Rough figures, taken from calculations and perturbed at random

Task: estimate the approximate HSE06 result for the Ba_Hf-V_O pair in monoclinic HfO2.
Answer: binding energy (positive if they attract) (Ba_Hf(-2) + v_O(+2) → Ba_Hf–v_O(0)) 3.08 eV

Task: estimate the approximate HSE06 result for a single Al atom replacing Ga and S on the O sublattice side by side in β-Ga2O3 (C2/m).
Answer: binding energy, neutral complex from neutral partners -0.33 eV

Q: What does approximate HSE06 give for a Sc_Zr substitution beside Ca substituting for Zr in monoclinic ZrO2 (P21/c) (remark: the host may rearrange around Ca_Zr–Sc_Zr(-1); the host may rearrange around Ca_Zr(0))?
A: The defect-pair binding energy for Ca_Zr(0) + Sc_Zr(-1) → Ca_Zr–Sc_Zr(-1) is 0.8 eV.

Q: What does approximate HSE06 give for a nearest-neighbor pair of In in place of one Zn atom and an Ag_Zn substitution in wurtzite ZnO?
A: The E_C − ε(+1/0) is 1.79 eV.

Task: estimate the approximate HSE06 result for a Cd_Ga substitution next to a Fe atom occupying a Ga site in wurtzite GaN (P63mc).
Answer: binding energy for E_F pinned at mid-gap 0.01 eV

Task: estimate the approximate HSE06 result for Zr occupying one Si site adjacent to an extra Cu atom between lattice sites in α-quartz SiO2.
Answer: transition level above valence band (+2/+1) 1.41 eV

Task: estimate the approximate HSE06 result for the first-neighbour pair formed by a vacant B site and the As-on-B substitution in zinc-blende BAs.
Answer: +1/0 level relative to the VBM -0.01 eV

Task: estimate the approximate HSE06 result for the 1NN complex of Si substituting for C with the O interstitial in 4H-SiC (remark: the host may rearrange around Si_C–O_i(+4); Si_C–O_i(+4) may not be converged).
Answer: complex binding energy for total charge +4 3.18 eV

Q: What does approximate HSE06 give for the O vacancy as a nearest neighbour of the V_La defect in A-type La2O3 (remark: v_La–v_O(-5) may not be converged)?
A: The binding energy of the -5 complex is -1.12 eV.

Task: estimate the approximate HSE06 result for C on O's site next to F on O's site in alpha-Al2O3 (R-3c).
Answer: binding energy of the neutral pair 4.59 eV

Task: estimate the approximate HSE06 result for the Be_Ga-V_Ga pair in In0.5Ga0.5As, with In and Ga in alternate (001) planes (the real alloy is mostly random) (remark: Be_Ga–v_Ga can rearrange into a lower defect; v_Ga can rearrange into a lower defect).
Answer: binding energy (positive if they attract) (Be_Ga(-1) + v_Ga(-2) → Be_Ga–v_Ga(-3)) -0.58 eV

Q: What does approximate HSE06 give for interstitial H next to interstitial H in tetragonal SrTiO3 (remark: sensitive to the host's soft mode; the perfect host can distort, which the reference lacks; at or just beyond a band edge in HSE06)?
A: The (+2/0) level measured from the valence band maximum is 3.19 eV.

Task: estimate the approximate HSE06 result for the Al_Ga-F_O pair in InGaZnO4 (P2/m) (an ordered alloy).
Answer: stabilization energy of the pair in Al_Ga(0) + F_O(+1) → Al_Ga–F_O(+1) -0.06 eV

Task: estimate the approximate HSE06 result for the 1NN complex of substitutional Al on the Ge site with Al substituting for Ge in diamond-cubic Ge (Fd-3m) (remark: Al_Ge–Al_Ge(0) may not be converged).
Answer: complex binding energy with E_F at the valence band's top -0.69 eV

Q: What does approximate HSE06 give for a V_O vacancy beside a F atom occupying an O site in MgO (Fm-3m)?
A: The binding energy (positive if they attract) (Fermi level at the valence band's top) is -0.67 eV.

Task: estimate the approximate HSE06 result for a complex of an interstitial H atom and a vacancy left by a missing W atom at nearest-neighbour separation in bulk 2H-WS2.
Answer: energy lowering upon pairing, v_W(-1) + H_i(+1) → v_W–H_i(0) 1.77 eV